Estimates from a network trained on simulations for real and hypothetical materials (not first-principles results)

With ML-r²SCAN, we obtain for the neutral V_O defect in RuSc2BiO8 in #65 (O-rich) a defect formation enthalpy ΔH_f of 1.86 eV.
Calculations on W2MnKO8 in #15 with ML-r²SCAN yield an E_form of -2.29 eV/atom.
Calculations on the (110) surface of C12H16N6O10 in P-1 (from the bulk band edges) with ML-HSE06 yield an E_vac − E_VBM of 7.16 eV.
With an ML model of the study of adsorption in HSE06+D4 (starting from r²SCAN's structures), we obtain for the (010) Zn3Mo3C surface in #60 an E_ads of H2O (HSE06+D4) of -0.80 eV.
Calculations on P-3m1 Ta2C(10-10) on Fd-3m CoAl2O4(100) with ML-r²SCAN+rVV10 with HSE06 band edges (remark: this method failed a lab check) yield an E_c − E_F at the interface of 2.56 eV.
With ML-r²SCAN with HSE06's shift, we obtain for glassy La0.46Si0.32B0.22O0.66N0.66 (remark: a learned potential made the glass; this method failed a lab check) a predicted Tauc optical gap of 3.84 eV.
With ML-r²SCAN on a learned potential's paths, we obtain for N migration by the vacancy mechanism in ScZr4N5 in Immm (path: the easiest) a migration energy of 2.83 eV.
With ML-r²SCAN, quasi-harmonic to first order, we obtain for SnNiSc in #62 an α_V/3 at room temperature (r2SCAN) of 12.1 ppm/°C.
Calculations on Sn6Cu4Zr3 in #187 with ML-r²SCAN yield a predicted band gap of 0.00 eV.
Calculations on the (100) surface of Lu2CaSe4 in Pnma with ML-r²SCAN+rVV10 yield an E_vac − E_VBM of 5.22 eV.
With ML-r²SCAN with HSE06 band edges, we obtain for the ScP–GaAs (100) interface (remark: this method failed a lab check) an E_c − E_F at the interface of 0.67 eV.
With ML-r²SCAN+rVV10, we obtain for glassy S36Te24Se21Hf19 (remark: a learned potential made the glass) a formation energy per atom of -0.72 eV/atom.
Calculations on glassy Ta2O5-ZnO (molar ratio 37:63) with ML-r²SCAN (remark: a learned potential made the glass) yield a zero-frequency dielectric constant of 17.2.
With ML-r²SCAN on a learned potential's paths, we obtain for V_Yb migration in Pt2YbSi2 in #139 (path: the easiest) a migration energy of 3.35 eV.
Calculations on Mo2ZrO8 in #216 with ML-r²SCAN yield a shear modulus of 26.6 GPa.
With ML-r²SCAN+rVV10 with HSE06 band edges, we obtain for P63/mcm Zr5Si3 (0001)/Pnnm InS (010) (remark: this method failed a lab check) an E_c − E_F at the interface of 0.76 eV.
Calculations on a film of Pnma Ca2SiO4 (010) on P63/mmc Na3Sb (0001) with ML-r²SCAN+rVV10 (remark: this method failed a lab check) yield a work of separation (WoS) of 0.95 J/m2.
With ML-r²SCAN, we obtain for NaCrO2(BO3) in Pbcm an E_form of -2.12 eV/atom.
With ML-r²SCAN, we obtain for the (211) SnCaTi surface in #216 an E_vac − E_VBM of 3.30 eV.
With ML-r²SCAN, we obtain for BaTa on amorphous Al2O3 (remark: a learned potential made the glass) an unrelaxed work of separation of 2.16 J/m2.
Calculations on the Bi_Ba defect in Bi4Hf2Sr3Ba6O19 in #4 with ML-HSE06 (remark: further charges may be stable) yield a (+/0) defect level above the top of the valence band of 2.34 eV.
With ML-r²SCAN+U, we obtain for CoK2GeO4 in #7 (remark: without LO-TO splitting) an ω_max(Γ) of 807 1/cm.
With ML-HSE06+SOC, we obtain for Zn0.0625Cd0.9375S0.0625Te0.9375/CdTe on MgTe(001) (remark: this method failed a lab check) a conduction band discontinuity ΔE_c (positive if higher in CdTe) of 0.08 eV.
Calculations on amorphous Hf71Sc20Si9 oxide with ML-r²SCAN+rVV10 (remark: a learned potential made the glass) yield an E of 140 GPa.
With ML-r²SCAN+rVV10 with HSE06 band edges, we obtain for P4/mmm MnPt (110)/Pnma SnS (100) (remark: this method failed a lab check) an E_c − E_F at the interface of 0.37 eV.
Calculations on a film of Fm-3m Ag (111) on R-3c Ga2O3 (01-12) with ML-r²SCAN+rVV10 (remark: this method failed a lab check) yield a work of separation (WoS) of 1.05 J/m2.
With ML-r²SCAN+rVV10, we obtain for the (101) Ce3GaSn4 surface in #139 a work function Φ of 3.77 eV.
Calculations on La2ClGeSe5 in #36 with ML-r²SCAN+rVV10 yield a predicted band gap of 0.00 eV.
Calculations on InScBa2Se5 in #36 with ML-r²SCAN+rVV10 yield a hole effective mass m_p* of 1.12 m₀.
Calculations on Na11N4H in P63mc with ML-r²SCAN yield an incompressibility of 23.3 GPa.
Calculations on amorphous Ge15Sn22As12Se51 with ML-r²SCAN+rVV10 (remark: a learned potential made the glass) yield a volumetric mass density of 5.04 g/cm3.
With ML-r²SCAN, we obtain for BiInCoLa4 in #63 an unscreened plasma frequency of 2.24 eV.